Estimates, from a fitted model

compound | ML-estimated band gap [eV]
Mn<sub>0.33</sub>Cr<sub>0.2</sub>Yb<sub>0.8</sub>Se<sub>2</sub> = 0.82
NaRb<sub>2</sub>S<sub>4</sub>Ta = 3.21
BaScC4N7 = 3.96
Gd<sub>4</sub>Hg<sub>3</sub>S<sub>9</sub> = 2.17
BrC = 3.58
AlNdSSe<sub>2</sub> (space group #12) = 2.30
Ag<sub>5</sub>SbTe<sub>4</sub> = 0.66
IrSiB6 = 1.73